Machine-learning estimates, not calculations

{"formula": "zinc-blende BAs", "case": "interstitial Pt with charge +2", "xc": "ML-predicted r2SCAN", "migration barrier [eV]": 1.81}